# Learned estimates of DFT results for real and hypothetical materials (not first-principles results)

ML-r2SCAN+U run on KRb₂CrH₆O₆ (P2₁/c), neutral O-site vacancy, O-rich limit finished: E_form = 3.56 eV
ML-r2SCAN+rVV10 run on Mg3HgS4 (P-43m), at 300 K finished: κ_lat without phonon-isotope scattering = 4.8 W/(m·K)
ML-r2SCAN+U+rVV10 run on Cs₂KCeCl₆ (Fm-3m) finished: hole effective mass mp* = 38 m₀
ML-HSE06 hybrid DFT run on Cr₁₄MoO₂₄ (P-1) finished: predicted bandgap = 1.75 eV
ML-HSE06 hybrid DFT run on SeF4 (Fdd2), (011) surface, from the bulk band edges finished: IP = 9.84 eV
ML-r2SCAN meta-GGA run on Sc₂Ga₈Co₃Ir₂₂ (I4/mmm) finished: electrical resistivity at 300 K = 51 micro-ohm cm
ML-r2SCAN+rVV10 with HSE06 band edges run on I4/mmm ZrAl₃(101)/Fm-3m BaO(100), lattice match 2 (remark: this method failed a lab check) finished: Schottky barrier to the conduction band = 0.16 eV
ML-HSE06 hybrid DFT run on PbBS₆H₃F₅ (P2₁) finished: predicted bandgap = 2.80 eV